Estimated by a model fitted to DFT

formula & theory & separation work [J/m^2] \\
\hline
LaYO3(110) on a rhombohedral InSe(0001) substrate & surrogate r²SCAN+rVV10 & 0.28 \\